We study Er$_{0.75}$Sm$_{0.25}$, whose ML-estimated workfunction is 2.79 electron volts.
We study SnNF, whose ML-estimated E_g is 2.4 electron-volts.